Surrogate-model predictions

Compound, Symmetry, System, Method, Remark, "+3/+2 level, VBM-referenced [eV]"
alpha-Al2O3, R-3c, nearest-neighbor pair of Hf in place of one Al atom and As in place of one O atom, estimated HSE06, shallow levels aren't counted, 1.45